Output of a DFT surrogate for real and hypothetical materials (not calculations)

ML-DFT-r2SCAN run on Au2Co5Si2 (P4/mmm) finished: cohesion energy calculated with SO coupling = 4.49 eV/atom
ML-DFT-r2SCAN run on CuZnS2 (I-42d) finished: cohesion energy calculated with SO coupling = 3.39 eV/atom
ML-DFT-r2SCAN run on Mg₄Ir₂SnZr (P422, no. 89) finished: cohesion energy calculated with SO coupling = 3.96 eV/atom
ML-DFT-r2SCAN run on BaTeTiO6 (P312) finished: cohesion energy calculated with SO coupling = 5.28 eV/atom
ML-r2SCAN+rVV10 run on Sr₆PtBi₂N (P2₁/c, no. 14) finished: cohesion energy calculated with SO coupling = 3.47 eV/atom
ML-DFT-r2SCAN run on AcTaON₂ (P4mm, no. 99) finished: cohesion energy calculated with SO coupling = 6.84 eV/atom
ML-DFT-r2SCAN run on Y₂AuIn (P4/mmm, no. 123) finished: cohesion energy calculated with SO coupling = 4.27 eV/atom
ML-DFT-r2SCAN run on ZnAg₅B₃ (C2/m, no. 12) finished: cohesion energy calculated with SO coupling = 3.75 eV/atom
ML-DFT-r2SCAN run on Ca₃Mg₄ZnRh₂Au₂ (P3m1, no. 156) finished: cohesion energy calculated with SO coupling = 3.17 eV/atom
ML-DFT-r2SCAN run on Sc₁₁Zn₃InAu₃ (P4/nmm, no. 129) finished: cohesion energy calculated with SO coupling = 3.89 eV/atom
ML-DFT-r2SCAN run on Mg2Rh2Ga3 (C2/m) finished: cohesion energy calculated with SO coupling = 3.71 eV/atom
ML-r2SCAN+rVV10 run on Sb₁₀O₃ (R3̄m, no. 166) finished: cohesion energy calculated with SO coupling = 3.08 eV/atom
ML-DFT-r2SCAN run on Sr8TaAl12Ru3Rh16 (P-4m2) finished: cohesion energy calculated with SO coupling = 4.88 eV/atom
ML-DFT-r2SCAN run on Sc₂Au₂Bi (P4/mbm, no. 127) finished: cohesion energy calculated with SO coupling = 4.11 eV/atom
ML-r2SCAN+rVV10 run on SrSn₃Se₄ (P4/mmm, no. 123) finished: cohesion energy calculated with SO coupling = 3.63 eV/atom
ML-r2SCAN+rVV10 run on VMg4BiSb2 (P4/mmm) finished: cohesion energy calculated with SO coupling = 2.67 eV/atom
ML-r2SCAN+rVV10 run on SrHgI₂ (R3̄m, no. 166) finished: cohesion energy calculated with SO coupling = 2.64 eV/atom
ML-DFT-r2SCAN run on MnIr₅ (Cm, no. 8) finished: cohesion energy calculated with SO coupling = 5.96 eV/atom
ML-DFT-r2SCAN run on Hg₂SiO₄ (Fddd, no. 70) finished: cohesion energy calculated with SO coupling = 3.92 eV/atom
ML-r2SCAN+rVV10 run on Sr8SbN4 (C2/m) finished: cohesion energy calculated with SO coupling = 3.70 eV/atom
ML-DFT-r2SCAN run on Y₃Mg₃Rh₂Ge (P6̄2m, no. 189) finished: cohesion energy calculated with SO coupling = 4.12 eV/atom
ML-r2SCAN+rVV10 run on BaPdPbH (P3m1, no. 156) finished: cohesion energy calculated with SO coupling = 3.37 eV/atom
ML-DFT-r2SCAN run on V₄Ni₉Ge₂Pt₉ (P6₄22, no. 181) finished: cohesion energy calculated with SO coupling = 5.12 eV/atom
ML-DFT-r2SCAN run on RaSrTa₂O₇ (Immm, no. 71) finished: cohesion energy calculated with SO coupling = 6.81 eV/atom